Machine-learning estimates, not calculations

According to estimated r2SCAN+rVV10, hexagonal Nb3S4(10-10) grown on cubic RhSi(110) has a work of separation of 1.78 J/m².